Estimated by a model fitted to DFT

| Crystal | Space group | System | Method | Migration barrier [eV] |
|---|---|---|---|---|
| tetragonal ZrO2 | P42/nmc | diffusion of Zr-site Ga via Zr vacancies, charge state -5 | estimated HSE06 | 2.62 |
| 4H-SiC | P63mc | diffusion of C-site Cu via C vacancies, charge state +1 | ML-estimated r2SCAN | 3.98 |
| HfO2 | P21/c | vanadium migration by the interstitial mechanism, monoclinic, charge +5 | ML-estimated HSE06 | 2.22 |
| diamond-cubic Si | Fd-3m | Ti hopping between interstitial positions, charge state +2 | estimated HSE06 | 1.49 |